| formula | symmetry | system | theory | remark | result |
|---|---|---|---|---|---|
| single-layer MoSe2 covered by a-Hf0.8Nb0.2O1.8N0.2 | - | - | ML-r2SCAN with hybrid band edges | a learned potential made the glass; this method failed a lab check | conduction band offset (insulator relative to the semiconductor) 1.05 eV |
| Al5Au2Rh5 | No. 12 | - | ML-r2SCAN meta-GGA | - | formation energy per atom -0.77 eV per atom |
| amorphous iron-hafnium-phosphorus alloy (68 at.% Fe, 16 at.% Hf and 16 at.% P) | - | - | ML-r2SCAN meta-GGA | a learned potential made the glass; the modulus is about 15% above a fully relaxed glass's | Young's modulus 140 GPa |
| InNiTe13Ti8Zr | No. 157 | - | ML-r2SCAN+rVV10 | - | formation energy per atom -0.78 eV per atom |
| TiAl (101)/wolframite-structured MgWO4 (010) interface | - | - | ML-r2SCAN+rVV10 with HSE06 band edges | - | Ec − EF at the interface 0.44 eV |
| AuNbS2(10-10) surface | No. 194 | - | ML-RPBE | - | Ead of H using RPBE -0.19 eV |
| HfTaW2(100) surface | No. 71 | - | ML-r2SCAN meta-GGA | - | workfunction 4.12 eV |
| BBr12Cs2PRe(010) surface | No. 8 | - | ML-r2SCAN+rVV10 | - | ionisation energy 6.34 eV |
| NaNdCuSi | Pmmn | (021) surface | ML-r2SCAN meta-GGA | - | workfunction 2.78 eV |
| amorphous molybdenum-yttrium-zirconium-aluminum alloy (53 at.% Mo, 27 at.% Y, 13 at.% Zr and 7 at.% Al) | - | - | ML-r2SCAN meta-GGA | a learned potential made the glass | ΔEf 0.21 eV per atom |
| Na2PbS4Si(110) surface | No. 121 | - | ML-r2SCAN meta-GGA | - | ionisation energy 4.69 eV |
| BaxPb1−xSnO3 (x = 0.5)–SrHfxTi1−xO3 (x = 0.5) heterointerface, pseudomorphic on BaSn0.5Ge0.5O3(001) | - | - | an ML model of a dielectric-dependent hybrid + spin-orbit coupling | this method failed a lab check | conduction band offset (second layer relative to the first layer) 1.33 eV |
| Be3La4MnSi8 | No. 164 | - | ML-r2SCAN meta-GGA | - | Drude plasma energy ħΩ_p 2.26 eV |
| Ir (001)/rutile-structured ZnF2 (100) interface | - | - | ML-r2SCAN+rVV10 with HSE06 band edges | - | Ec − EF at the interface 2.39 eV |
| Pd(111) on GeO2(0001) (quartz structure) | - | - | ML-r2SCAN+rVV10 with HSE06 band edges | - | Ec − EF at the interface 0.70 eV |
| P21/c Mg3P2O8(011) on Pnma BaCO3(001) | - | - | ML-r2SCAN+rVV10 with HSE06 band edges | - | valence band offset (film relative to the substrate) -1.51 eV |